According to ML-r²SCAN+rVV10 and r²SCAN, Sr(OH)2 [No. 164] has a summed IR intensity ΣI_IR of 1523 km/mol.